{"compound": "Cl4 Cs2 I2 Ti1", "space_group": "I4/mmm, #139", "method": "ML-r2SCAN+rVV10", "electron mass (along c) [m_e]": 1.99}
{"compound": "Sc12Al3InN16", "space_group": "P4/mmm", "method": "ML-r²SCAN", "vibrational free energy (1000 K) [meV/atom]": -172}
{"compound": "Re(0001) on TiSi2(010) (C49 structure)", "method": "ML-r2SCAN+rVV10", "spacing [Å]": 1.87}
{"compound": "C1 Mg3 Se3 Te9 W3 Zr9", "space_group": "Imm2, #44", "method": "ML-r²SCAN", "least unscreened plasma energy over polarisations [eV]": 0.65}